Estimates, from a fitted model

For each compound: ML-estimated mean atomic volume [Å³ per atom]; ML-estimated Debye temperature [K]
CsI₇Tc₃ is 38.2 101
AsGe₂H₄O₃ is 13.20 253
KPdS₃Tb [C2/m] is 23.6 243
CaCl₄Gd is 25.9 226
S₀.₉₅Te₀.₀₅ is 26.1 181
LiLa4FeO8 [Cmmm] is 13.45 400
C₂FKN₂ is 16.55 211
Ba8Zr3SeO4F26 is 16.04 280